These calculated values have been blurred a little, so none is exact

| Formula | Space group | Case | Functional | Remark | Result |
|---|---|---|---|---|---|
| 3C-SiC | - | O on C's site next to P on Si's site | approximate HSE06 | - | +2/+1 charge-state transition energy above the VBM 1.05 eV |
| m-HfO2 | - | first-neighbour pair formed by an extra H atom between lattice sites and substitutional C on the O site | approximate HSE06 | C_O–H_i(+7) may not be converged; C_O–H_i(+5) may not be converged | thermodynamic charge transition level (+7/+5) from the valence band 1.45 eV |
| 2H-WS2 | - | N on S's site next to a vacancy of W | approximate HSE06 | N_S–v_W(-3) may not be converged | E(-2/-3) − E_VBM 1.46 eV |
| theta-Al2O3 | - | single H interstitial in the first coordination shell of one F atom in place of a host O atom | approximate HSE06 | - | transition level above valence band (0/-2) 6.77 eV |
| wurtzite AlN | - | nearest-neighbour pair of Ge at a site normally held by Al and Ti occupying one Al site | approximate HSE06 | - | +2/+1 level, VBM-referenced 2.8 eV |
| fluorite CaF2 | - | O on the F sublattice as a nearest neighbour of La substituting for Ca | approximate HSE06 | the host may rearrange around La_Ca–O_F(-2) | 0/-2 thermodynamic level (from VBM) 9.31 eV |
| diamond cubic Si | - | nearest-neighbor pair of a carbon atom at an interstitial site and gallium substituting for silicon | approximate HSE06 | the host may rearrange around Ga_Si–C_i(+1) | transition level for +1/0 relative to the VBM 0.19 eV |
| zinc-blende BAs | - | vacancy on the As sublattice paired with the Si-on-As substitution at nearest-neighbour distance | approximate HSE06 | Si_As–v_As(+1) can rearrange into a lower defect; Si_As–v_As(0) can rearrange into a lower defect; at or just beyond a band edge in HSE06 | position of the +1/0 level above the VBM -0.11 eV |
| hexagonal GaN | - | substitutional In on the Ga sublattice paired with interstitial N | approximate HSE06 | - | position of the +1/0 level above the VBM 1.6 eV |
| zircon, ZrSiO4 | - | complex of a single La atom replacing Zr and one La atom in place of a host Zr atom at nearest-neighbour separation | approximate HSE06 | - | transition level above valence band (0/-1) 0.34 eV |
| wurtzite ZnO | P63mc | Zn vacancy adjacent to Cu at a site normally held by Zn | approximate HSE06 | - | energy of the +1/0 transition above the valence band top 0.65 eV |
| beta-Ga2O3 | C2/m | complex of chlorine on the oxygen site and a hydrogen atom at an interstitial site | approximate HSE06 | - | transition level above valence band (+2/0) 3.72 eV |